# Predictions of a model fitted to DFT for materials that may not exist

[ML-r²SCAN+rVV10 shifted to the HSE06 gap] CuK₅O₂Se (P4/mmm): V-number = 16
[ML-r²SCAN shifted to the HSE06 gap] NaSbAs₂O₈ (C2/m): V-number = 39
[an ML model of an independent-particle absorption spectrum (r²SCAN, shifted to HSE06's gap)] WSc₆O₁₂ (R3̄): V-number = 30
[ML-r²SCAN+rVV10 shifted to the HSE06 gap] SnTl₂SrBr₆ (R3): V-number = 15
[ML-r²SCAN+rVV10 shifted to the HSE06 gap] Si₆H₉ClN₂O₂ (C2/c): V-number = 27
[ML-r²SCAN+U shifted to the HSE06 gap] VNpAlO₆ (P4₂nm): V-number = 13
[ML-r²SCAN shifted to the HSE06 gap] Na2HgGe2S6 (Cc): V-number = 13
[ML-r²SCAN+rVV10 shifted to the HSE06 gap] B₂₆H₂₆BrN₃O₃ (P1): V-number = 33
[ML-r²SCAN shifted to the HSE06 gap] CuKC₂ (P4₂/mmc): V-number = 9
[ML-r²SCAN+rVV10 shifted to the HSE06 gap] Ce₂H₂IClF₂ (P2₁3): V-number = 42
[ML-r²SCAN shifted to the HSE06 gap] Ba5Au2O8 (I4/mmm): V-number = 23
[ML-r²SCAN+rVV10 shifted to the HSE06 gap] HfCr2O8 (P-31c): V-number = 13
[ML-r²SCAN shifted to the HSE06 gap with spin–orbit coupling] Bi₄Si₃O₁₂ (I4̄3d): V-number = 26
[ML-r²SCAN+U shifted to the HSE06 gap] Fe₂InTbO₆ (Amm2): V-number = 19
[ML-r²SCAN shifted to the HSE06 gap] Rh₂Ga₄Ba₉Br₆O₁₅ (I4/mmm): V-number = 25
[ML-r²SCAN shifted to the HSE06 gap] LaKCO₄ (P2₁/m): V-number = 55